These calculated values have been blurred a little, so none is exact

## polar orthorhombic HfO2, extra, interstitial hydrogen atom beside aluminum on the hafnium site
approximate HSE06 results
thermodynamic +1/0 level above the valence band: 0.39 eV